None of the values below was calculated or measured; each is a machine-learned estimate of what the named method would yield. Some random noise has been added.

Question: For silicon-site gold next to palladium at an interstitial site in zinc blende SiGe (long-range-ordered alloy), what is the pair binding energy (isolated defects minus complex) for neutral pair from neutral constituents in ML-estimated HSE06 hybrid DFT? Answer: about 1.7 eV.
The ML-estimated HSE06 hybrid DFT number for the stepwise interstitial binding energy of the vacancy-centred Te4V cluster in Si with an extra H atom between lattice sites attached (remark: all defects neutral) is 0.7 eV.
The value we adopt for the ML-estimated HSE06 hybrid DFT overall binding energy of the MgSe3V complex in diamond cubic Si (Fd-3m) (remark: all defects neutral) is 9.57 eV.
The short answer is that the ML-estimated HSE06 hybrid DFT interstitial binding energy (relative to the existing neutral cluster and a distant neutral interstitial, positive if bound) for an interstitial Li atom added to the vacancy-centred S3V cluster in diamond cubic Si is 1.9 eV.
ML-estimated HSE06 hybrid DFT predicts the incremental interstitial binding energy for diamond-cubic Ge (Fd-3m) containing an extra Pd atom between lattice sites attached to a monovacancy with four Mg substituted in its first shell (remark: all defects neutral) to be 2.2 eV.
The value we adopt for the ML-estimated HSE06 hybrid DFT interstitial binding energy (relative to the existing neutral cluster and a distant neutral interstitial, positive if bound) of the defect in diamond cubic Si (#227) made by adding one Hf atom in an interstitial position to the vacancy-centred Al3V cluster is 1.92 eV.
System: an Al–Li defect pair (AlSi–LiGe) in zincblende SiGe (ordered arrangement of the alloy atoms); functional: ML-estimated HSE06 hybrid DFT; pair binding energy for neutral defects (energy cost of separating the pair): 1.4 eV.
For W on Si's site next to interstitial Li in zinc-blende SiGe (F-43m, an ordered alloy), the binding energy (neutral defects, positive if bound) at the ML-estimated HSE06 hybrid DFT level of theory is 1.5 eV.
According to ML-estimated HSE06 hybrid DFT, the E_b (energy cost of separating the pair) for neutral pair from neutral constituents for the Pd–Co complex (Pd(Si)–Co(Si)) in diamond cubic Si equals 0.29 eV.
